Surrogate-model predictions

| Compound | Space group | System | Method | Remark | Result |
|---|---|---|---|---|---|
| alumina | C2/m, no. 12 | tellurium–vacancy pair moving on the oxygen sublattice, θ-phase, net charge 0 | ML-predicted r²SCAN | - | migration barrier 4.34 eV |
| o-hafnium oxide | Pca2_1, no. 29 | interstitial manganese atom paired with an interstitial nickel atom | estimated HSE | - | binding energy (positive if they attract) (Mn_i(+1) + Ni_i(+1) → Mn_i–Ni_i(+2)) 0.18 eV |
| diamond-cubic Ge | Fd-3m | Al on Ge's site next to interstitial K | ML-HSE | - | binding energy (positive if they attract) (Al_Ge(-1) + K_i(+1) → Al_Ge–K_i(0)) 0.41 eV |
| gallium nitride | - | phosphorus at the gallium position paired with an interstitial potassium atom | ML-HSE | - | binding energy (positive if they attract) (P_Ga(0) + K_i(+1) → P_Ga–K_i(+1)) 0.57 eV |
| IGZO | P2/m, no. 10 | arsenic at the oxygen position paired with sulfur at the oxygen position, chemically ordered alloy | ML-HSE | shallow levels aren't counted | transition level below conduction band (+5/+3) 2.27 eV |
| 4H-SiC | P63mc | Au on C's site next to interstitial O | estimated HSE | shallow levels aren't counted | transition level above valence band (+2/+1) 0.14 eV |
| baddeleyite (zirconia) | - | lutetium at the zirconium position paired with selenium at the oxygen position | ML-HSE | - | binding energy (positive if they attract) (Lu_Zr(+1) + Se_O(+4) → Lu_Zr–Se_O(+5)) 1.2 eV |
| silicon | - | gold at a substitutional site paired with an interstitial nitrogen atom | ML-estimated HSE | shallow levels aren't counted | transition level above valence band (0/-1) 0.73 eV |